formula  symmetry  system  functional  remark  (0/1−) level relative to the valence band maximum [eV]
BaCa2CdSi2O8  P-3  Ba vacancy  ML-DD-RSH-CAM  further charges may be stable  2.14